Estimated by a model fitted to DFT

When P63/mmc Tl(10-10) on I-42d SiO2(110) is calculated with ML-estimated r2SCAN+rVV10 (remark: this method failed a lab check: work of separation), the work of separation is 1.08 J/m². We ran ML-estimated r2SCAN+rVV10 on YB<sub>6</sub>(110) [Pm-3m] on a SrCN<sub>2</sub>(01-12) [R-3m] substrate (remark: this method failed a lab check: work of separation) and found that its work of separation is 1.79 J/m². When NaLuS<sub>2</sub>(0001) [R-3m] on a Na<sub>2</sub>S(111) [Fm-3m] substrate is calculated with ML-estimated r2SCAN+rVV10, the work of separation is 0.66 J/m². When MoB(001) [I4<sub>1</sub>/amd] on a WB<sub>2</sub>(0001) [P6<sub>3</sub>/mmc] substrate is calculated with ML-estimated r2SCAN+rVV10, the work of separation is 5.99 J/m². We ran ML-estimated r2SCAN+rVV10 on HfSiO<sub>4</sub>(110) [I4<sub>1</sub>/amd] on a NiF<sub>2</sub>(100) [P4<sub>2</sub>/mnm] substrate and found that its work of separation is 2.22 J/m². We ran ML-estimated r2SCAN+rVV10 on Hg<sub>3</sub>S<sub>2</sub>Cl<sub>2</sub>(100) [I2<sub>1</sub>3] on a NaBr(100) [Fm-3m] substrate and found that its work of separation is 0.27 J/m². We ran ML-estimated r2SCAN+rVV10 on PtSe<sub>2</sub>(0001) [P-3m1] on an InGaO<sub>3</sub>(10-12) [P6<sub>3</sub>/mmc] substrate (remark: this method failed a lab check: work of separation) and found that its work of separation is 0.42 J/m². We ran ML-estimated r2SCAN+rVV10 on YCu<sub>5</sub>(10-10) [P6/mmm] on a SnSe<sub>2</sub>(0001) [P-3m1] substrate (remark: this method failed a lab check: work of separation) and found that its work of separation is 2.93 J/m². When ScAl<sub>3</sub>(100) [Pm-3m] on a Cu<sub>2</sub>CdSnS<sub>4</sub>(001) [I-42m] substrate is calculated with ML-estimated r2SCAN+rVV10 (remark: this method failed a lab check: work of separation), the work of separation is 1.59 J/m². When ScAl<sub>3</sub>(111) [Pm-3m] on an AlF<sub>3</sub>(10-11) [R-3c] substrate is calculated with ML-estimated r2SCAN+rVV10 (remark: this method failed a lab check: work of separation), the work of separation is 0.71 J/m². We ran ML-estimated r2SCAN+rVV10 on ScN(001) covered by TiN(001) (remark: this method failed its lab check) and found that its work of separation is 0.86 J/m². When Fd-3m LaRu2(111) on P-6m2 WC(10-10) is calculated with ML-estimated r2SCAN+rVV10, the work of separation is 3.34 J/m². We ran ML-estimated r2SCAN+rVV10 on CuAu(110) [P4/mmm] on an YB<sub>2</sub>(10-11) [P6/mmm] substrate and found that its work of separation is 2.77 J/m². When CrO<sub>2</sub>(101) [P4<sub>2</sub>/mnm] on a NiAl(110) [Pm-3m] substrate is calculated with ML-estimated r2SCAN+rVV10, the work of separation is 2.12 J/m². We ran ML-estimated r2SCAN+rVV10 on IrO<sub>2</sub>(100) [P4<sub>2</sub>/mnm] on an InF<sub>3</sub>(0001) [R-3c] substrate (remark: this method failed a lab check: work of separation) and found that its work of separation is 0.77 J/m². When Fm-3m YSe(100) on Fm-3m LiBr(100) is calculated with ML-estimated r2SCAN+rVV10 (remark: this method failed a lab check: work of separation), the work of separation is 0.35 J/m². We ran ML-estimated r2SCAN+rVV10 on Ti<sub>3</sub>Al(0001) [P6<sub>3</sub>/mmc] on a V<sub>2</sub>AlC(0001) [P6<sub>3</sub>/mmc] substrate and found that its work of separation is 5.25 J/m². When Ca(111) [Fm-3m] on a Sr<sub>2</sub>TiO<sub>4</sub>(001) [I4/mmm] substrate is calculated with ML-estimated r2SCAN+rVV10 (remark: this method failed a lab check: work of separation), the work of separation is 0.87 J/m². When R-3m Bi(01-15) on I4/mmm In(101) is calculated with ML-estimated r2SCAN+rVV10, the work of separation is 0.68 J/m². When CoPt(001) [P4/mmm] on a NiSi(111) [Pnma] substrate is calculated with ML-estimated r2SCAN+rVV10, the work of separation is 4.8 J/m². When AlN(0001)A [P6<sub>3</sub>mc] on a CaSnO<sub>3</sub>(01-12) [R-3] substrate is calculated with ML-estimated r2SCAN+rVV10, the work of separation is 2.32 J/m². When Y<sub>2</sub>Si<sub>2</sub>O<sub>7</sub>(111) covered by Mg(0001) is calculated with ML-estimated r2SCAN+rVV10 (remark: this method failed a lab check: a work of adhesion's change between two substrates), the work of separation is 0.68 J/m². When Ir(110) [Fm-3m] on a Zr<sub>3</sub>AlN(001) [Cmcm] substrate is calculated with ML-estimated r2SCAN+rVV10, the work of separation is 5.51 J/m². We ran ML-estimated r2SCAN+rVV10 on I-4 Zr3Te(100) on R-3m NaHoS2(10-14) (remark: this method failed a lab check: work of separation) and found that its work of separation is 1.25 J/m². When Cmcm ScGe2(021) on Pm-3m CoAl(110) is calculated with ML-estimated r2SCAN+rVV10, the work of separation is 2.84 J/m². We ran ML-estimated r2SCAN+rVV10 on Cmcm CrB(010) on P63/mmc ScTe(10-11) and found that its work of separation is 3.26 J/m². We ran ML-estimated r2SCAN+rVV10 on SrGa<sub>4</sub>(112) [I4/mmm] on a BaAgP(10-10) [P6<sub>3</sub>/mmc] substrate (remark: this method failed a lab check: work of separation) and found that its work of separation is 1.08 J/m². We ran ML-estimated r2SCAN+rVV10 on RuAl(100) [Pm-3m] on a Rh(100) [Fm-3m] substrate and found that its work of separation is 4.88 J/m². When Fm-3m Co(110) on R-3m BaSiF6(10-10) is calculated with ML-estimated r2SCAN+rVV10 (remark: this method failed a lab check: work of separation), the work of separation is 0.32 J/m². We ran ML-estimated r2SCAN+rVV10 on Pm-3m BaMoO3(111) on P63/mmc MgMoN2(0001) (remark: this method failed a lab check: work of separation) and found that its work of separation is 3.22 J/m². We ran ML-estimated r2SCAN+rVV10 on Sb(0001) [R-3m] on a TaN(10-11) [P-6m2] substrate and found that its work of separation is 2.63 J/m². When Ni<sub>3</sub>B(011) [Pnma] on a Ni<sub>3</sub>Sn<sub>4</sub>(100) [C2/m] substrate is calculated with ML-estimated r2SCAN+rVV10, the work of separation is 4.12 J/m².